Calculated results with some random noise added

zinc-blende ZnS (F-43m), Cl on S's site next to a vacancy of S by approximate HSE06 (remark: the host may rearrange around Cl_S–v_S(0)) -> binding energy (positive if they attract) (Cl_S(+1) + v_S(-1) → Cl_S–v_S(0)) 0.8 eV
2H-WSe2, one P atom in place of a host Se atom with a single Re atom replacing W as its nearest neighbour by approximate HSE06 (remark: the donor level of Re_W is probably too deep) -> binding energy of the pair in charge state 0 0.81 eV
rhombohedral LaAlO3, N_O-H_i complex by approximate HSE06 -> transition level above valence band (+5/+4) 0.27 eV
bixbyite Y2O3, interstitial Ta atoms, q = +5 by approximate r2SCAN (remark: r2SCAN's barrier changed by -0.42 eV from the smaller supercell to the larger, so it may not be converged in the cell's size; In r2SCAN a form with the displaced host atom further from the guest, or the host further rearranged, lies up to 0.8 eV below the lowest compact form) -> diffusion barrier (in all three dimensions) 1.48 eV
anatase TiO2, Al-on-Ti substitution and substitutional F on the O site on neighbouring sites by approximate HSE06 -> transition level above valence band (+1/0) 0.32 eV
monoclinic ZrO2 (P21/c), F on O's site next to Y on Zr's site by approximate HSE06 -> binding energy (positive if they attract) (F_O(0) + Y_Zr(-1) → F_O–Y_Zr(-1)) 0.2 eV
wurtzite AlN, Mg_int in the +2 charge state by approximate r2SCAN -> activation energy for migration (within the (0 0 1) plane) 2.64 eV
α-Al2O3 (R-3c), extra H atom between lattice sites as a nearest neighbour of F on the O sublattice by approximate HSE06 (remark: a lower state of F_O–H_i(+3) may be missing) -> stabilization energy of the pair in F_O(+1) + H_i(+1) + h⁺ → F_O–H_i(+3) 0.39 eV
monoclinic HfO2, one Ca atom in place of a host Hf atom next to a single S atom replacing O by approximate HSE06 (remark: the host may rearrange around Ca_Hf–S_O(+6); Ca_Hf–S_O(+6) may not be converged; the host may rearrange around Ca_Hf(0); the host may rearrange around S_O(+6); S_O(+6) may not be converged) -> reaction energy gain for Ca_Hf(0) + S_O(+6) → Ca_Hf–S_O(+6) 1.95 eV
Hf0.5Zr0.5O2 in hafnia's polar orthorhombic form, with Hf and Zr in alternate (001) planes, La_Zr substitutional defect next to Ga on the Hf sublattice by approximate HSE06 (remark: some electrons of Ga_Hf–La_Zr(-4) may be the host's own; the host may rearrange around Ga_Hf–La_Zr(-4); some electrons of Ga_Hf(-3) may be the host's own; the host may rearrange around Ga_Hf(-3)) -> binding energy (positive if they attract) (Ga_Hf(-3) + La_Zr(-1) → Ga_Hf–La_Zr(-4)) -0.13 eV
α-quartz SiO2 (P3221), C on the O sublattice and substitutional Mg on the Si site on neighbouring sites by approximate HSE06 -> -1/-2 level, VBM-referenced 5.96 eV
SiGe, ordered as zinc blende (the real alloy is random), Ga-on-Si substitution immediately neighbouring one Sn atom in place of a host Ge atom by approximate HSE06 (remark: Sn_Ge(0) can rearrange into a lower defect) -> binding energy at E_F = the conduction band's bottom 0.16 eV
zinc-blende GaAs, N atom occupying an As site paired with O substituting for As by approximate HSE06 -> defect-pair binding energy for N_As(0) + O_As(+1) → N_As–O_As(+1) -0.01 eV
bixbyite In2O3 (Ia-3), extra O atom between lattice sites as a nearest neighbour of substitutional Hf on the In site by approximate HSE06 -> energy of the +2/+1 transition above the valence band top 0.17 eV
β-Si3N4, Ti_Si-V_N pair by approximate HSE06 -> equilibrium binding energy at mid-gap 2 eV
β-Ga2O3, nearest-neighbor pair of Fe in place of one Ga atom and F in place of one O atom by approximate HSE06 -> binding energy (positive if they attract) (between neutral defects) 1.37 eV